Machine-learning estimates for known or invented materials (not calculations)

We ran ML-r²SCAN+rVV10 with HSE06 band edges on Ir(111) on In2O3(11−20) (corundum structure) and found that its n-type SBH is -0.07 eV. We ran ML-r²SCAN with HSE06 band edges on Co on Ga's site in GaP (F-43m) (remark: further charges may be stable) and found that its (0/-) thermodynamic transition level above the valence band edge is 0.44 eV. We ran ML-LDA on Na4Ta9O16(100) (Fmm2) and found that its workfunction is 2.68 eV. When YAuOS (P2221) is calculated with ML-HSE06, the estimated band gap Eg is 3.07 eV. We ran ML-r2SCAN on amorphous N90Bi10 oxide (remark: a learned potential made the glass) and found that its static relative permittivity is 9.0. We ran ML-r²SCAN+rVV10 with HSE06 band edges on Cu(001) in contact with AlF3(10−10) (rhombohedral trifluoride structure) and found that its n-type SBH is 2.31 eV. We ran ML-HSE06+SOC on In0.0625Al0.25Ga0.6875N/AlN on GaN(0001) (remark: this method failed a lab check) and found that its band offset CBM(second layer) − CBM(first layer) is 1.29 eV. When NdSF(001) covered by BiI3(0001) is calculated with ML-r²SCAN+rVV10 (remark: this method failed a lab check), the interfacial work of separation is 0.26 J/m2. When Pt(110)/1L PbI2 is calculated with ML-r²SCAN+rVV10 with HSE06 band edges (remark: this method failed a lab check), the n-type SBH is 0.70 eV. We ran ML-r²SCAN+rVV10 on Tl2HgSnS4 (I-42m) and found that its CBM effective mass is 0.44 m_0. When MgIn on a Cd2SeTe(001) substrate is calculated with ML-r2SCAN, the interfacial energy is -0.44 J/m2. We ran ML-r²SCAN+rVV10 on Nb(110)/1L α-In2Se3 (octahedral In down) and found that its unrelaxed work of separation W_sep is 5.91 J/m2. When Ta2Ni on a Si(110) substrate, with Ir segregation is calculated with ML-r2SCAN, the interfacial energy is -0.09 J/m2. We ran ML-r²SCAN+rVV10 on PbGeSe2(001) (Pm) and found that its surface formation energy is 0.34 J/m2. When PbCd2Zn4Al8S20 (P21/c) is calculated with ML-r²SCAN+rVV10, the estimated band gap Eg is 1.13 eV. We ran ML-r²SCAN+rVV10 on hafnium zirconium lanthanum niobium oxide glass (Zr/(Hf+Zr+La+Nb) = 0.29, La/(Hf+Zr+La+Nb) = 0.23, Nb/(Hf+Zr+La+Nb) = 0.1) (remark: a learned potential made the glass) and found that its mass density (ρ) is 7.04 g cm⁻³. When monolayer h-BN on CoSi2(111) is calculated with ML-r²SCAN+rVV10 with HSE06 band edges (remark: this method failed a lab check), the n-type SBH is 3.82 eV. When Ba2OS (Pmn21) is calculated with ML-r²SCAN and r²SCAN+rVV10, the static dielectric constant κ is 17.7. When Ta12S7 (P2/c) is calculated with ML-HSE06, the estimated band gap Eg is 0.00 eV. When Ni2Si on CdZnTe2(001) is calculated with ML-r2SCAN, the interfacial energy is 1.50 J/m2. When Ge–Sb–Te glass (38 at.% Ge, 26 at.% Sb and 36 at.% Te) is calculated with ML-r²SCAN+rVV10 (remark: a learned potential made the glass), the mass density (ρ) is 5.68 g cm⁻³. When Li2Ba4Hg3P6 (Cmcm) is calculated with ML-r²SCAN+rVV10, the effective mass (holes) is 0.50 m_0. When CdBe4Se4S(100) (Imm2) is calculated with ML-r2SCAN, the DFT-r2SCAN adsorption energy of atomic hydrogen is 1.56 eV. When a neutral Te monovacancy in GeSnTe3 (P-31m) (Te-rich) is calculated with ML-r²SCAN+D4, the ΔEf is 0.97 eV. When ZrTe3 on AlGaSb2(001) is calculated with ML-r2SCAN, the interfacial energy is 0.39 J/m2. We ran an ML model of the study of adsorption in HSE06+D4 (starting from r²SCAN's structures) on Na2Ta7Nb2C9(112) (I4/mmm) and found that its S adsorption energy (HSE06+D4) is -2.94 eV. When SiAlScYON glass (14.7 at.% Si, 11 at.% Al, 10.6 at.% Sc, 1.5 at.% Y, 58.5 at.% O and 3.7 at.% N) is calculated with ML-r2SCAN (remark: a learned potential made the glass), the estimated band gap including tail states is 3.79 eV. We ran an ML model of a dielectric-dependent hybrid+SOC on the β-(InxGa1−x)2O3 (x = 0.125)/β-AlGaO3 heterojunction, coherently strained to (010)-oriented β-AlGaO3 (remark: this method failed a lab check) and found that its band offset CBM(second layer) − CBM(first layer) is 1.46 eV. When BaYInO4 (P21/c) is calculated with ML-HSE06, the estimated band gap Eg is 4.24 eV. We ran ML-r2SCAN on a single Nd ↔ Cu site swap in Nd4Cu3Sb8 (P-42m) (charge: 0) and found that its antisite pair formation energy (nearby sites) is 3.42 eV. When a neutral Te monovacancy in FrSbTe2 (R-3m) (Te-rich) is calculated with ML-r²SCAN+rVV10, the ΔEf is 1.96 eV. When Sr4AlAg6Ge8Se (P4mm) is calculated with ML-r2SCAN, the formation energy from the elements is -0.42 eV atom⁻¹.